Output of a DFT surrogate for known or invented materials.

ML-r²SCAN run on Cr3Si on a c-BN(001) substrate finished: interface energy E_int = 4.4 J/m^2
ML-r²SCAN run on ScRe2 on an O-terminated diamond(001) substrate finished: interface energy E_int = -4.1 J/m^2